According to ML-r2SCAN+rVV10, Tl$_{3}$Cd$_{8}$P$_{2}$I$_{10}$Cl$_{3}$ (Cmcm) has a hole effective mass m$_{h}$* of 1.59 m₀. At the ML-DFT-r2SCAN level, MnHf$_{7}$Zr$_{8}$O$_{32}$ (Fmm2) shows a hole effective mass m$_{h}$* of 4.1 m₀. At the ML-r2SCAN+rVV10 level, ThH2Br2 (R-3m) shows a hole effective mass m$_{h}$* of 1.15 m₀. According to ML-DFT-r2SCAN, CsLaNb2SeO9 (Imma) has a hole effective mass m$_{h}$* of 3.03 m₀.